Machine-learning estimates.

## Na6TeO6 (No. 148)
ML-r2SCAN results
hole effective mass m_p*: 17 m₀

## CsAgUF6 (cesium silver uranium fluoride) (No. 5)
ML-r2SCAN+rVV10 results
hole effective mass m_p*: 43 m₀

## Na4Li4RuO6 (sodium lithium ruthenium oxide) (No. 6)
ML-r2SCAN results
hole effective mass m_p*: 11 m₀

## LiHgInF6 (lithium mercury indium fluoride) (No. 102)
ML-r2SCAN results
hole effective mass m_p*: 3.0 m₀

## Ga7Sn3Bi3Sb2As2 (P21)
ML-r2SCAN+rVV10 results
hole effective mass m_p*: 0.31 m₀

## SrSn3O4 (strontium tin oxide) (No. 190)
ML-r2SCAN results
hole effective mass m_p*: 1.1 m₀

## K2Ga2TeS3 (No. 8)
ML-r2SCAN+rVV10 results
hole effective mass m_p*: 1.0 m₀

## C12Li9ClFNO3 (No. 2)
ML-r2SCAN+rVV10 results
hole effective mass m_p*: 4 m₀

## NaPaO3 (sodium protactinium oxide) (No. 65)
ML-r2SCAN results
hole effective mass m_p*: 1.5 m₀

## C8H8S4 (No. 2)
ML-r2SCAN+rVV10 results
hole effective mass m_p*: 3.0 m₀

## BaMg2In2P4 (barium magnesium indium phosphide) (No. 12)
ML-r2SCAN+rVV10 results
hole effective mass m_p*: 0.6 m₀

## NaInThCl6 (sodium indium thorium chloride) (No. 163)
ML-r2SCAN+rVV10 results
hole effective mass m_p*: 1.3 m₀